Estimates, from a fitted model

Columns: ML-estimated Hill shear modulus [GPa]; ML-estimated Debye temperature Θ_D [kelvins]; ML-estimated mean atomic volume [Å³]; ML-estimated thermal conductivity [W/m·K]; ML-estimated melting point [kelvin]
Zr4.293B0.477Te4 [I4/m] | 46 266 24.1 1.9 2000
Zr6AlSiNi4 | 58 332 16.97 6.6 1700
Ni3Zn | 67 406 11.46 63 1400
Ca2LiSi2Ga | 41 419 21.4 2.5 1300
Cs2Ba2MnBr8 | 8 133 37.2 0.49 890
Ta0.54Nb0.46CrO4 | 110 556 10.86 3.3 2200
NbAgV | 56 302 16.27 28 1600
CaCdSn2P4 | 20 255 26.0 3.1 1100
Ho2SbBr9 | 7.4 130 34.0 0.49 730
CaBiBr5 [C2/c] | 7.7 133 34.2 0.47 740
K4Pb9 | 8 114 35.0 11 720
LaSn10Mo2 | 40 231 24.2 5.2 1100
Ti6AlSiRu4 | 90 449 14.79 9 2000
Pt1.111Ni0.909V1.076Al0.904 | 53 260 13.46 7.1 1700
Sr0.42Ni4Sb11.2Sn0.8 | 42 259 22.7 12 1000
Sn2MnCo | 50 291 17.83 8 1200